Estimates, from a fitted model

Take the ML-estimated band gap of CsSn<sub>0.86</sub>Ge<sub>0.14</sub>Br<sub>3</sub> to be 1.76 eV.
The standard ML-estimated fundamental gap of KNi<sub>2</sub>BCl<sub>2</sub>O<sub>3</sub> is 3.76 eV.
"CaTa<sub>2</sub>Nb<sub>2</sub>O<sub>11</sub> (calcium tantalum niobium oxide)","ML-estimated energy gap","3.64 eV"
Ga<sub>0.06</sub>In<sub>1.94</sub>TiO<sub>5</sub> (gallium indium titanium oxide)'s room-temperature ML-estimated energy gap is 3.86 eV.
The ML-estimated band gap of Na2Ge2Se4.6S0.4 (room temperature) is 2.6 electronvolts.
Here, Ga<sub>2</sub>SnPbSe<sub>6</sub> (gallium tin lead selenide) has an ML-estimated band gap of 1.95 eV.
The ML-estimated energy gap associated with CaHfSeO<sub>6</sub> (P312, trigonal) is 3.3 electron volts.
The ML-estimated bandgap of Zr<sub>0.96</sub>Hf<sub>0.04</sub>F<sub>4</sub> (zirconium hafnium fluoride) (P2/c, monoclinic) is usually quoted as 8.39 eV.
It is known that Mg<sub>0.88</sub>Sn<sub>0.12</sub>O (magnesium tin oxide) has an ML-estimated band gap energy of 5.44 eV.
GdNaBr4 shows an ML-estimated band gap E_g of around 5.92 eV.
The ML-estimated band gap energy of AlAs<sub>0.39</sub>P<sub>0.61</sub> lies near 1.9 eV.